These calculated values have been blurred a little, so none is exact.

At the approximate LDA (VASP, on a learned potential's structure, mesh ang: 32) level, the grain boundary segregation energy per defect for the Ir Σ11(113) grain boundary with P at interstitial site 1 and H substituted at the tight site is about -0.5 eV.
Method: approximate HSE06; property: (0/-) thermodynamic transition level below the conduction band edge; structure: the B-O pair (B_{N}–O_{N}) in hexagonal BN; value: 1.54 eV.
With approximate r2SCAN, the metastable (-/2-) thermodynamic transition level above the valence band edge for F on O's site next to Si on Hf's site in HfSiO4 (I41/amd) is 5.87 eV.
In this work, the E_v(PdSe2) - E_v(GaSe) for GaSe on PdSe2 (remark: this method failed a lab check: barrier for holes) at the approximate r2SCAN+rVV10 with HSE06 band edges level is 0.31 eV.
For a system consisting of substitutional B on Ge or Si sites at the Si0.5Ge0.5/Ge(001) interface (1.55×10¹⁴ cm⁻²) (remark: the alloy is an ordered stand-in), the approximate r2SCAN E(impurity in Si0.5Ge0.5) − E(impurity in Ge) is about 0.17 eV.
If approximate r2SCAN is used for the Si0.5Ge0.5/Si(110) heterojunction with Se on an interfacial Ge or Si site (0.6×10¹⁴ cm⁻²) (remark: the alloy is an ordered stand-in), the resulting impurity segregation energy (interface minus bulk Si0.5Ge0.5) is 0.0 eV.
According to approximate HSE06 + SOC, the E_v(Zn0.4375Mg0.5625S0.5625Te0.4375) - E_v(Cd0.6875Mg0.3125S0.6875Se0.3125) for the Zn0.4375Mg0.5625S0.5625Te0.4375/Cd0.6875Mg0.3125S0.6875Se0.3125 heterojunction on InP(110) equals about 0.80 eV.
Approximate HSE06 puts the binding energy for neutral defects (positive = bound) for the P-H pair (P_{N}–H_{i}) in GaN at about 0.0 eV.
